Estimates for ideal, clean interfaces

At the surrogate r²SCAN+rVV10 level, HoMg(100) deposited on zinc-blende BN(110) (remark: this method failed a lab check: work of separation) shows an ideal work of separation (W_sep) of 2.28 J/m².